Surrogate-model predictions

## monoclinic HfO2 [P21/c], Ag occupying one Hf site as a nearest neighbour of Sc occupying one Hf site
ML-estimated HSE06 results
binding energy (positive if they attract) (Ag_Hf(+1) + Sc_Hf(0) → Ag_Hf–Sc_Hf(+1)): 0.67 eV